According to ML-r²SCAN+rVV10, AgMg(110) on BaO(001) (rock salt structure) (remark: this method failed a lab check) has an interface separation energy of 0.72 J m-2.

At the ML-r²SCAN+rVV10 level, the Ag(111)/wurtzite-type BeO(11−20) interface (remark: this method failed a lab check) shows an interface separation energy of 0.51 J m-2.

According to ML-r²SCAN+rVV10, the Na(110)/δ-MoN-type MoN(10−10) interface (remark: this method failed a lab check) has an interface separation energy of 1.27 J m-2.

According to ML-r²SCAN+rVV10, the Au(111)/TiAl-terminated antiperovskite-type Ti3AlN(001) interface (remark: this method failed a lab check) has an interface separation energy of 3.37 J m-2.

According to ML-r²SCAN+rVV10, Mo(110) on B-ended ReB2(0001) (rhenium diboride structure) (remark: this method failed a lab check) has an interface separation energy of 4.77 J m-2.

According to ML-r²SCAN+rVV10, the Pb(111)/Ti-terminated 211 MAX-type Ti2SC(0001) interface (remark: this method failed a lab check) has an interface separation energy of 2.77 J m-2.

According to ML-r²SCAN+rVV10, the Ru(0001)/Ga2O3(010) (β-gallia type) interface (remark: this method failed a lab check) has an interface separation energy of 2.42 J m-2.

At the ML-r²SCAN+rVV10 level, the Nb(110)/Ga2O3(100) (β-gallia type) interface (remark: this method failed a lab check) shows an interface separation energy of 1.86 J m-2.

At the ML-r²SCAN+rVV10 level, the Au(001)/TiSi2(010) (C54 type) interface (remark: this method failed a lab check) shows an interface separation energy of 2.77 J m-2.

At the ML-r²SCAN+rVV10 level, the Cu(111)/Pd-terminated delafossite-type PdCoO2(0001) interface (remark: this method failed a lab check) shows an interface separation energy of 4.15 J m-2.

According to ML-r²SCAN+rVV10, the Ag(001)/C40-type VSi2(11−21) interface (remark: this method failed a lab check) has an interface separation energy of 2.04 J m-2.

According to ML-r²SCAN+rVV10, the Cr(110)/B-terminated aluminium diboride-type VB2(0001) interface (remark: this method failed a lab check) has an interface separation energy of 5.18 J m-2.

According to ML-r²SCAN+rVV10, the V(110)/Y-terminated aluminium diboride-type YB2(11−21) interface (remark: this method failed a lab check) has an interface separation energy of 3.20 J m-2.

According to ML-r²SCAN+rVV10, the Os(0001)/SiO2(101) (α-cristobalite type) interface (remark: this method failed a lab check) has an interface separation energy of 0.41 J m-2.

According to ML-r²SCAN+rVV10, the Co(0001)/orthorhombic perovskite-type YAlO3(100) interface (remark: this method failed a lab check) has an interface separation energy of 1.45 J m-2.

At the ML-r²SCAN+rVV10 level, In(101) on N-ended Ti3AlN(111) (antiperovskite structure) (remark: this method failed a lab check) shows an interface separation energy of 1.68 J m-2.

At the ML-r²SCAN+rVV10 level, Ce(001) on VN(110) (rock salt structure) (remark: this method failed a lab check) shows an interface separation energy of 3.75 J m-2.

At the ML-r²SCAN+rVV10 level, the TiN(001)/rhombohedral perovskite-type LaAlO3(11−20) interface (remark: this method failed a lab check) shows an interface separation energy of 1.13 J m-2.

According to ML-r²SCAN+rVV10, the Rh(111)/B-terminated rhenium diboride-type ReB2(0001) interface (remark: this method failed a lab check) has an interface separation energy of 3.91 J m-2.

At the ML-r²SCAN+rVV10 level, the Zn(0001)/monoclinic tungsten trioxide-type WO3(001) interface (remark: this method failed a lab check) shows an interface separation energy of 0.57 J m-2.

According to ML-r²SCAN+rVV10, the Pb(111)/fluorite-type ThO2(111) interface (remark: this method failed a lab check) has an interface separation energy of 0.46 J m-2.

At the ML-r²SCAN+rVV10 level, the Sb(0001)/Ta-terminated CuAl2-type Ta2B(001) interface (remark: this method failed a lab check) shows an interface separation energy of 2.21 J m-2.

At the ML-r²SCAN+rVV10 level, the Ru(0001)/molybdenum disilicide-type MoSi2(110) interface (remark: this method failed a lab check) shows an interface separation energy of 5.06 J m-2.

At the ML-r²SCAN+rVV10 level, the Re(0001)/lithium metasilicate-type Li2SiO3(100) interface (remark: this method failed a lab check) shows an interface separation energy of 0.60 J m-2.

At the ML-r²SCAN+rVV10 level, the Ag(111)/molybdenum disilicide-type MoSi2(001) interface (remark: this method failed a lab check) shows an interface separation energy of 2.24 J m-2.

At the ML-r²SCAN+rVV10 level, the Cd(0001)/rutile-type IrO2(101) interface (remark: this method failed a lab check) shows an interface separation energy of 1.67 J m-2.

At the ML-r²SCAN+rVV10 level, the TiAl(101)/ruthenium diboride-type OsB2(210) interface (remark: this method failed a lab check) shows an interface separation energy of 3.96 J m-2.

According to ML-r²SCAN+rVV10, Zn(0001) on YAlO3(010) (orthorhombic perovskite structure) (remark: this method failed a lab check) has an interface separation energy of 1.49 J m-2.

According to ML-r²SCAN+rVV10, the Y(0001)/CuAl2-type Ta2Si(101) interface (remark: this method failed a lab check) has an interface separation energy of 3.33 J m-2.

According to ML-r²SCAN+rVV10, the Ir(111)/anti-anatase-type Mo2N(101) interface (remark: this method failed a lab check) has an interface separation energy of 4.06 J m-2.

According to ML-r²SCAN+rVV10, AgMg(110) on SrSnO3(001) (orthorhombic perovskite structure) (remark: this method failed a lab check) has an interface separation energy of 1.89 J m-2.

At the ML-r²SCAN+rVV10 level, the CuAu(101)/N-terminated δ-MoN-type MoN(11−20) interface (remark: this method failed a lab check) shows an interface separation energy of 1.29 J m-2.